AgS2Y in Pnma, #62, sulfur-on-silver antisite (S_Ag) by ML-DFT-HSE06 (remark: further charges may be stable) => E(+1/0) - E_VBM 0.76 eV
tetragonal Ta2Ni(110)/monoclinic LaTaO4(100) by ML-r2SCAN+rVV10 with HSE06 band edges (remark: this method failed a lab check) => n-type Schottky barrier 0.36 eV
FeRe on amorphous HfO2 by ML-DFT-r2SCAN (remark: a learned potential made the glass; this method failed a lab check) => effective work function (EWF) 4.21 eV
PbSnO3/KSb0.25Ta0.75O3 interface on CaHfO3(001) by an ML model of a dielectric-dependent hybrid+SOC (remark: this method failed a lab check) => valence-band offset (PbSnO3 minus KTa0.75Sb0.25O3) 0.82 eV